| compound | symmetry | theory | RI at 589 nm (polarization ⊥ c) |
|---|---|---|---|
| BaF₆Ge | R3̄m | ML-r2SCAN shifted to the HSE06 gap | 1.49 |
| Al₃Ga₄InLi₄Na₄Te₁₆ | I4̄ | ML-r2SCAN+rVV10 shifted to the HSE06 gap | 2.76 |
| SnPt2O6 | P-31m | ML-r2SCAN shifted to the HSE06 gap | 2.82 |
| Na₇O₆Sb | R3 | ML-r2SCAN shifted to the HSE06 gap | 1.73 |
| Mg2AuGaSe4 | I-42m | ML-r2SCAN+rVV10 shifted to the HSE06 gap | 2.76 |
| CrO₃ | P4/ncc | ML-r2SCAN shifted to the HSE06 gap | 2.42 |
| Cs₂GeO₁₂Te₃ | R3̄m | ML-r2SCAN shifted to the HSE06 gap | 1.92 |
| Tl2MgSnS4 | I-42m | ML-r2SCAN shifted to the HSE06 gap | 2.83 |
| O₆SbSr₂Y | R3̄ | ML-r2SCAN shifted to the HSE06 gap | 1.89 |
| Ce₃Rb₃S₈Ti | R3̄m | ML-r2SCAN+rVV10 shifted to the HSE06 gap | 2.38 |
| Li2BeSiTe4 | I-42m | ML-r2SCAN shifted to the HSE06 gap with spin–orbit coupling | 2.92 |
| NaO₈RbRe₂ | P3̄m1 | ML-r2SCAN shifted to the HSE06 gap | 1.77 |